# Machine-learning estimates (not calculations)

film of Na(110) on LaInO3(001) (orthorhombic perovskite structure) by ML-r²SCAN+rVV10 (remark: this method failed a lab check) => ideal work of separation 1.07 J m-2
Ag(001) on ZnAl2O4(001) (spinel structure) by ML-r²SCAN+rVV10 (remark: this method failed a lab check) => ideal work of separation 0.75 J m-2
film of Al(111) on K-terminated KMgF3(001) (cubic perovskite structure) by ML-r²SCAN+rVV10 (remark: this method failed a lab check) => ideal work of separation 0.25 J m-2
film of Re(0001) on C(0001) (graphite structure) by ML-r²SCAN+rVV10 (remark: this method failed a lab check) => ideal work of separation 0.79 J m-2
film of RuAl(110) on AlF3(11−20) (rhombohedral trifluoride structure) by ML-r²SCAN+rVV10 (remark: this method failed a lab check) => ideal work of separation 0.35 J m-2
film of CoAl(110) on PdCoO2(01−11) (delafossite structure) by ML-r²SCAN+rVV10 (remark: this method failed a lab check) => ideal work of separation 2.84 J m-2
film of Pt(001) on B-terminated Mo2B(001) (CuAl2 structure) by ML-r²SCAN+rVV10 (remark: this method failed a lab check) => ideal work of separation 4.87 J m-2
film of Au(111) on Ga-terminated Ti2GaC(0001) (211 MAX structure) by ML-r²SCAN+rVV10 (remark: this method failed a lab check) => ideal work of separation 2.54 J m-2
film of Ce(001) on SrMoO4(001) (scheelite structure) by ML-r²SCAN+rVV10 (remark: this method failed a lab check) => ideal work of separation 1.71 J m-2
film of Pt3Sn(111) on GeO2(101) (rutile structure) by ML-r²SCAN+rVV10 (remark: this method failed a lab check) => ideal work of separation 1.31 J m-2
Ti(0001) on PdCoO2(01−11) (delafossite structure) by ML-r²SCAN+rVV10 (remark: this method failed a lab check) => ideal work of separation 5.48 J m-2
film of Rh(001) on TiC(110) (rock salt structure) by ML-r²SCAN+rVV10 (remark: this method failed a lab check) => ideal work of separation 5.43 J m-2
Sr(111) on AlN(11−20) (wurtzite structure) by ML-r²SCAN+rVV10 (remark: this method failed a lab check) => ideal work of separation 1.20 J m-2
Cu3Au(111) on MoB(112) (α-MoB structure) by ML-r²SCAN+rVV10 (remark: this method failed a lab check) => ideal work of separation 3.24 J m-2
film of Li(110) on N-terminated TaN(10−12) (tungsten carbide structure) by ML-r²SCAN+rVV10 (remark: this method failed a lab check) => ideal work of separation 2.39 J m-2
film of Nb(110) on Ca-terminated CaTiO3(010) (orthorhombic perovskite structure) by ML-r²SCAN+rVV10 (remark: this method failed a lab check) => ideal work of separation 1.50 J m-2
film of K(110) on NiGe(011) (MnP structure) by ML-r²SCAN+rVV10 (remark: this method failed a lab check) => ideal work of separation 1.24 J m-2
film of Cu(111) on ZnAl2O4(001) (spinel structure) by ML-r²SCAN+rVV10 (remark: this method failed a lab check) => ideal work of separation 0.87 J m-2
Cd(0001) on Sc2Si2O7(110) (thortveitite structure) by ML-r²SCAN+rVV10 (remark: this method failed a lab check) => ideal work of separation 0.43 J m-2
film of Bi(0001) on ThO2(110) (fluorite structure) by ML-r²SCAN+rVV10 (remark: this method failed a lab check) => ideal work of separation 0.39 J m-2
film of Rh(111) on Pd2Si(11−21) (Fe2P structure) by ML-r²SCAN+rVV10 (remark: this method failed a lab check) => ideal work of separation 4.00 J m-2
film of CuAu(101) on BaSO4(100) (baryte structure) by ML-r²SCAN+rVV10 (remark: this method failed a lab check) => ideal work of separation 0.47 J m-2
film of TiAl(101) on NbC(110) (rock salt structure) by ML-r²SCAN+rVV10 (remark: this method failed a lab check) => ideal work of separation 4.42 J m-2
film of Fe(110) on MoC(10−11) (tungsten carbide structure) by ML-r²SCAN+rVV10 (remark: this method failed a lab check) => ideal work of separation 4.17 J m-2